Properties predicted by machine learning for possibly hypothetical materials (not calculations).

ML-r2SCAN meta-GGA run on La3Y3MgS8 [#166] finished: optical reflectivity R at 450 nm = 9.6 %
ML-r2SCAN meta-GGA run on AgMg6 [#187] finished: optical reflectivity R at 450 nm = 88.1 %